Au₂TiAl (No. 225)
functional: ML-r²SCAN
remark: probably metallic, and in good metals electrons carry most of the heat
theoretical minimum κL: 0.607 W/(m·K)